Learned estimates of DFT results for known or invented materials.

ML-r2SCAN run on CaPt3Fe2 in Cmcm finished: sunlight absorbed by an opaque piece = 41.2 %